Estimates from a network trained on simulations for possibly hypothetical materials (not calculations).

Hf (space group P6/mmm), dilute Ir solute; ML-r²SCAN; solution energy E_sol (elemental solute reference): -0.50 eV
FeNi2Pt (space group I-4m2); ML-r²SCAN; Drude plasma energy ħΩ_p: 5.78 eV